KH₃S₂ [Cmc2₁] was studied in ML-DFT (r2SCAN), where its cohesive energy E_c equals 2.82 eV per atom.
Sc₈NbFe₃Te₂₄Ru₄ [Pmmm] was studied in ML-r2SCAN+rVV10, where its cohesive energy E_c equals 4.31 eV per atom.
Within ML-DFT (r2SCAN), Hf₂RhSr₃ [P4₃32] is found to have a cohesive energy E_c of 3.96 eV per atom.
Within ML-r2SCAN+rVV10, C₁₅H₁₇F₂SiO₂ [P2₁] is found to have a cohesive energy E_c of 4.93 eV per atom.
Within ML-DFT (r2SCAN), Co₄Rh₇Zn [P-3m1] is found to have a cohesive energy E_c of 4.89 eV per atom.
AlRhSi [Pnma] was studied in ML-DFT (r2SCAN), where its cohesive energy E_c equals 5.28 eV per atom.
Ba₃Mg₁₀In₂₆Ag₆Sn₄ [C2] was studied in ML-DFT (r2SCAN), where its cohesive energy E_c equals 2.56 eV per atom.
Within ML-DFT (r2SCAN), Li₃Cs₄S₄ [Pbam] is found to have a cohesive energy E_c of 3.03 eV per atom.
Within ML-DFT (r2SCAN), TlAgO₂ [Imma] is found to have a cohesive energy E_c of 3.12 eV per atom.
CsBaCoIrO6 [C2/m] was studied in ML-DFT (r2SCAN), where its cohesive energy E_c equals 4.74 eV per atom.
Within ML-DFT (r2SCAN), Hf3Mg2As5Pd3Pt5Rh2 [P4/mmm] is found to have a cohesive energy E_c of 5.17 eV per atom.
Ta₆B₅S₆ [P31m] was studied in ML-DFT (r2SCAN), where its cohesive energy E_c equals 6.69 eV per atom.